| formula | method | remark | result |
|---|---|---|---|
| AlxGa1−xAs (x = 0.6875)/AlP1−xSbx (x = 0.375) heterojunction, (001) orientation, at the in-plane lattice constant of GaAs | ML-HSE06+SOC | this method failed a lab check | hole barrier from the first layer into the second -0.36 eV |
| BL ZnSc2S4 (SG #186) | ML-r2SCAN+rVV10 | this method failed a lab check | work of separation 0.353 J/m² |